Within an ML model of a learned potential, amorphous As44S56 (at.%) is found to have a density (d) of 3.1 g/cm³.

amorphous SiO2–Ta2O5–Y2O3 (78.8 mol% SiO2, 14.5 mol% Ta2O5, 6.7 mol% Y2O3) was studied in an ML model of a learned potential, where its density (d) equals 3.7 g/cm³.